Compound & Theory & Remark & φ$_{Bn}$ [eV] \\
\hline
PdH on GaAs(001) & ML-r²SCAN with HSE06 band edges & this method failed a lab check & 0.67 \\
interface between YB$_2$ and ZnSe (001) & ML-r²SCAN with HSE06 band edges & this method failed a lab check & 0.62 \\
interface between ErS and 3C-SiC (110) & ML-r²SCAN with HSE06 band edges & this method failed a lab check; 4f levels left out & 0.88 \\
interface between ScPd and InGaAs$_2$ (001) & ML-r²SCAN with HSE06 band edges & this method failed a lab check & -0.29 \\
ZrC on AlGaSb2(110) & ML-r²SCAN with HSE06 band edges & this method failed a lab check & 0.37 \\
interface between RhGe and H-terminated diamond (111) & ML-r²SCAN with HSE06 band edges & this method failed a lab check & 4.78 \\
interface between TaB$_2$ and O-terminated diamond (100) & ML-r²SCAN with HSE06 band edges & this method failed a lab check & 3.59 \\
interface between ZrIr$_2$ and ZnO (0001) & ML-r²SCAN with HSE06 band edges & this method failed a lab check & -0.75 \\
interface between Eu and 3C-SiC (100) & ML-r²SCAN with HSE06 band edges & this method failed a lab check & 0.48 \\
interface between AuZn and InP (100) & ML-r²SCAN with HSE06 band edges & this method failed a lab check & 0.49 \\
interface between LaPd$_3$ and ZnSe (001) & ML-r²SCAN with HSE06 band edges & this method failed a lab check & 0.62 \\
interface between ZrZn and GaN (10$\bar{1}$0) & ML-r²SCAN with HSE06 band edges & this method failed a lab check & 0.70 \\